InGaP2(100) [zincblende (110)]/Ba5Ta4O15(0001) stack | ML-r2SCAN+rVV10 with HSE06 band edges | valence band offset (film relative to the substrate): 1.96 eV
Pr2O2S(0001)/TlBiS2(0001) stack | ML-r2SCAN+rVV10 with HSE06 band edges (remark: 4f levels left out) | valence band offset (film relative to the substrate): -1.40 eV
P-3m1 BaMg2As2(0001) on P4mm PbTiO3(100) | ML-r2SCAN+rVV10 with HSE06 band edges | valence band offset (film relative to the substrate): 2.05 eV
TiS3(10-1)/SrCN2(01-12) stack | ML-r2SCAN+rVV10 with HSE06 band edges | valence band offset (film relative to the substrate): 0.39 eV
trigonal La2O3(0001)/cubic CdSe(110) stack | ML-r2SCAN+rVV10 with HSE06 band edges | valence band offset (film relative to the substrate): -1.14 eV
InSb(100)/Cu2CdSnS4(001) stack | ML-r2SCAN+rVV10 with HSE06 band edges | valence band offset (film relative to the substrate): 1.14 eV
P-3m1 ZrS2(0001) on C2/m MgMoO4(110) | ML-r2SCAN+rVV10 with HSE06 band edges | valence band offset (film relative to the substrate): 0.95 eV
In5Cl9(10-11)/AlSb(111)B stack | ML-r2SCAN+rVV10 with HSE06 band edges | valence band offset (film relative to the substrate): -2.44 eV
P-3m1 SrMg2Sb2(10-11) on Fm-3m BaS(100) | ML-r2SCAN+rVV10 with HSE06 band edges | valence band offset (film relative to the substrate): 2.01 eV
GdInO3(11-20)/ZrGeTe4(010) stack | ML-r2SCAN+rVV10 with HSE06 band edges (remark: 4f levels left out) | valence band offset (film relative to the substrate): -2.18 eV
BaGeO3(001)/GdInO3(10-10) stack | ML-r2SCAN+rVV10 with HSE06 band edges (remark: 4f levels left out) | valence band offset (film relative to the substrate): -1.02 eV
KLuS2(10-14)/HgCdO2(100) stack | ML-r2SCAN+rVV10 with HSE06 band edges | valence band offset (film relative to the substrate): 0.86 eV
Sc2O3(110)/Ca2GeO4(100) stack | ML-r2SCAN+rVV10 with HSE06 band edges | valence band offset (film relative to the substrate): 0.50 eV
BeO(11-20)/rhombohedral Al2O3(01-12) stack | ML-r2SCAN+rVV10 with HSE06 band edges | valence band offset (film relative to the substrate): -0.20 eV
Sm2O2Te(103)/cubic CdSe(100) stack | ML-r2SCAN+rVV10 with HSE06 band edges (remark: 4f levels left out) | valence band offset (film relative to the substrate): 0.59 eV
Ag2BaS2(0001)/HfSiO4(101) stack | ML-r2SCAN+rVV10 with HSE06 band edges | valence band offset (film relative to the substrate): 1.70 eV
AlP(110)/RbLuSe2(0001) stack | ML-r2SCAN+rVV10 with HSE06 band edges | valence band offset (film relative to the substrate): -1.86 eV
BeTe(110)/MgB4(101) stack | ML-r2SCAN+rVV10 with HSE06 band edges | valence band offset (film relative to the substrate): -1.14 eV
Ba2SnO4(001)/cubic C(110) stack | ML-r2SCAN+rVV10 with HSE06 band edges | valence band offset (film relative to the substrate): 0.54 eV
R-3m KLaO2(0001) on Fdd2 PtF4(010) | ML-r2SCAN+rVV10 with HSE06 band edges | valence band offset (film relative to the substrate): 1.56 eV
K2Se(111)/ZnIn2Te4(100) stack | ML-r2SCAN+rVV10 with HSE06 band edges | valence band offset (film relative to the substrate): 0.86 eV
Ba2NF(10-14)/Ag2ZnSiO4(010) stack | ML-r2SCAN+rVV10 with HSE06 band edges | valence band offset (film relative to the substrate): 1.50 eV
I-42m Cu2ZnSiTe4(001) on Pnna BiTaO4(010) | ML-r2SCAN+rVV10 with HSE06 band edges | valence band offset (film relative to the substrate): 2.22 eV
Fm-3m NaCl(110) on Fd-3m Si(111) | ML-r2SCAN+rVV10 with HSE06 band edges | valence band offset (film relative to the substrate): -4.42 eV
CaGeN2(001)/MoSe2(0001) stack | ML-r2SCAN+rVV10 with HSE06 band edges | valence band offset (film relative to the substrate): -0.17 eV
Pnnm InS(101) on Pnma Sr2Sn(001) | ML-r2SCAN+rVV10 with HSE06 band edges | valence band offset (film relative to the substrate): -1.64 eV
RuSe2(100)/SrGd2O4(001) stack | ML-r2SCAN+rVV10 with HSE06 band edges (remark: 4f levels left out) | valence band offset (film relative to the substrate): 1.11 eV
Rb3AuO(100)/Ag2MoO4(110) stack | ML-r2SCAN+rVV10 with HSE06 band edges | valence band offset (film relative to the substrate): 1.45 eV
In4Se3(010)/AlN(11-20) stack, fit 2 | ML-r2SCAN+rVV10 with HSE06 band edges | valence band offset (film relative to the substrate): 2.25 eV
IrSb3(110)/CaF2(110) stack | ML-r2SCAN+rVV10 with HSE06 band edges | valence band offset (film relative to the substrate): 5.66 eV
Ba2ZnO3(001)/MgSiAs2(100) stack | ML-r2SCAN+rVV10 with HSE06 band edges | valence band offset (film relative to the substrate): -2.21 eV
I41/a CaZnF4(112) on P4/nmm PrOBr(001) | ML-r2SCAN+rVV10 with HSE06 band edges (remark: 4f levels left out) | valence band offset (film relative to the substrate): -2.66 eV